ML estimates for known or invented materials (not first-principles results):

ML-DFT (r2SCAN) run on Ca3LaFe2Ta2O12 (P1, #1), (011) slab finished: surface energy γ = 1.18 J/m²
ML-r²SCAN on a learned potential's paths run on Be3MoN4 (Pmn21, #31), vacancy-mediated Be self-diffusion, ion charge: 2, path: the easiest finished: migration energy barrier = 1.63 eV
ML-r²SCAN with HSE06 band edges run on AuIn2 on Si(111), with segregated Se (remark: this method failed a lab check) finished: ΦBn = 0.59 eV
ML-r²SCAN+U+rVV10 run on PbCuGeO4 (Pnma, #62), (100) slab finished: ionisation energy = 5.29 eV
ML-r²SCAN with HSE06's shift run on a-As61Ge34Te5 (remark: a learned potential made the glass; this method failed a lab check) finished: predicted Tauc-plot optical bandgap = 0.56 eV
ML-DFT (r2SCAN) run on Cr (Im-3m), dilute Ru solute finished: ΔH_sol (elemental solute reference) = 0.41 eV
ML-r²SCAN, from the Fermi surface run on YSc2P3 (P-421m, #113) finished: directionally averaged Drude plasma energy = 2.13 eV
ML-DFT (r2SCAN) run on SrCa2LaNiTlNb2O12 (Cc, #9), (010) slab finished: surface energy γ = 1.12 J/m²
ML-DFT (r2SCAN) run on ZrGe7Se16 (P2, #3) finished: bulk modulus B = 17.7 GPa
ML-r²SCAN+rVV10 with HSE06 band edges run on cubic IrP3(100) with a cubic GaP(110) overlayer finished: valence band step from IrP3 to GaP = -1.33 eV
ML-r²SCAN+rVV10 run on K5Na10Y3In2Br30 (Cm, #8) finished: predicted band gap = 2.99 eV
ML-DFT (r2SCAN) run on ZrO2 covered by Au3Co, with 2 O/nm² at the interface (remark: a learned potential made the glass) finished: work of adhesion Wad for rigid separation = 1.81 J/m²
ML-hybrid DFT (HSE06) run on Co12Si2TeSe3 (I4mm, #107) finished: predicted band gap = 0.00 eV
ML-DFT (r2SCAN) run on WRu5Si4 (Amm2, #38) finished: predicted band gap = 0.00 eV
an ML model of a dielectric-dependent hybrid with spin–orbit coupling run on PbTiO3/BaxSr1−xTiO3 (x = 0.5) heterojunction, (001) orientation, at the in-plane lattice constant of SrZr0.75Sn0.25O3 (remark: this method failed a lab check) finished: valence band step from Ba0.5Sr0.5TiO3 to PbTiO3 = 0.67 eV
ML-r²SCAN+rVV10 run on Rb3TlF4 (Pm-3m, #221), (111) slab finished: ionisation energy = 4.57 eV